Ge6IrAs2 in P-62m by ML-DFT-r2SCAN → minimum unscreened plasma energy over polarizations 2.84 eV